Neither calculated nor measured, every value below is a machine-learned model's estimate of what the named method would find. Some random noise has been added.

At the ML-predicted r2SCAN level, the segregation energy (final minus initial energy as the dopant leaves the semiconductor interior for the best interface site) for a single Sn atom replacing Si where Re2P (relaxed from COD 9009204) meets Si(001) (remark: an idealized interface) is -1.1 eV.
For reference, the ML-predicted r2SCAN interfacial segregation energy (energy at the preferred interface site, taking the semiconductor interior as zero) for the vanadium interstitial at the interface between HfGe2 (C49) and Ge(001) (remark: an idealized interface) is -2.6 eV.
Question: For interstitial Zn at the Ti/Si(110) interface (remark: an idealized interface), what is the segregation energy in ML-predicted r2SCAN? Answer: -2.2 eV.
With the ML-predicted r2SCAN functional, the bulk-to-interface transfer energy (dopant energy at the best interface site minus that in the semiconductor) for the Ni2Ge/Ge(110) heterointerface hosting interstitial F (remark: an idealized interface) works out to -1.01 eV.
For Li at an interstitial site at the junction of IrSn (relaxed from COD 1522618) and Ge(001) (remark: an idealized interface), the ML-predicted r2SCAN segregation energy (dopant energy at the best interface site minus that inside the semiconductor) is -0.9 eV.
Applied to Zn substituting for Ge sitting between the ErGa3 (relaxed from COD 1525486) film and the Ge(001) surface (remark: an idealized interface), ML-predicted r2SCAN gives the interfacial segregation energy (energy at the preferred interface site, taking the semiconductor interior as zero) as about -1.1 eV.
